compound & symmetry & theory & result \\
\hline
AlZnSi2Ru4 & P4/mmm & ML-r2SCAN & ν 0.294 \\
SbSe8Cl3 & No. 2 & ML-HSE06 & estimated direct gap Eg,dir with spin-orbit coupling included 2.36 eV \\